Estimated by a model fitted to DFT

Compound	Symmetry	Case	Theory	Remark	Result
diamond cubic Si	Fd-3m	Ag_Si-Sb_Si pair	estimated HSE06	-	neutral complex dissociation energy 1.12 eV
BAs	F-43m	Hf_B–V_B pair in charge state -2, zinc-blende	ML-estimated r2SCAN	-	migration barrier 3.7 eV
monoclinic HfO2	-	C on O's site next to interstitial Be	ML-estimated HSE06	-	neutral-state association energy 5.33 eV
wurtzite ZnO	-	As on O's site next to Se on O's site	estimated HSE06	-	association energy for As_O(0) + Se_O(0) → As_O–Se_O(0) 0.4 eV
α-quartz SiO2	-	hafnium atom occupying a silicon site beside an arsenic atom occupying an oxygen site	surrogate HSE06	-	equilibrium binding energy at the valence band's top 3.16 eV
monoclinic ZrO2	-	extra O atom between lattice sites and Sn at a site normally held by Zr side by side	ML-estimated HSE06	shallow levels aren't counted	E_C − ε(0/-2) 2.77 eV
rutile GeO2	P42/mnm	single Sr atom replacing Ge as a nearest neighbour of one C atom in place of a host O atom	estimated HSE06	shallow levels aren't counted	-2/-3 level relative to the VBM 3.7 eV
GaP	F-43m	As_i(+2), zinc-blende	ML-predicted r2SCAN	-	long-range migration barrier 1.12 eV
MgO	-	Se substituting O and migrating via a O vacancy carrying total charge 0, rock-salt	ML-estimated r2SCAN	-	hopping barrier for long-range diffusion 4.81 eV
GaN	P63mc	substitutional Se on the N sublattice diffusing with a N vacancy in the +2 charge state, wurtzite	ML-estimated r2SCAN	-	migration barrier 4.25 eV
tetragonal SrTiO3	I4/mcm	C on Sr's site next to Sc on Ti's site	ML-predicted HSE06	-	charge-conserving binding energy for C_Sr(0) + Sc_Ti(-1) → C_Sr–Sc_Ti(-1) 0.22 eV
zinc-blende InP	-	O on P's site next to a vacancy of In	ML-estimated HSE06	shallow levels aren't counted	0/-1 charge-state transition energy above the VBM 0.43 eV
HfSiO4	-	Co interstitial, q = +2, zircon-type	ML-r2SCAN	-	kinetic barrier to long-range diffusion 0.62 eV
SiC	P63mc	Mn on C moving with a neighbouring V_C carrying total charge +3, 4H	surrogate HSE06	-	migration enthalpy 5.25 eV
WSe2	-	+3 state of P(i), bulk 2H	ML-predicted HSE06	-	hopping barrier for long-range diffusion 1.25 eV
2H-MoS2	-	Cl on S's site next to Sc on Mo's site	surrogate HSE06	-	binding energy of the complex formed via Cl_S(+1) + Sc_Mo(-1) → Cl_S–Sc_Mo(0) 1.02 eV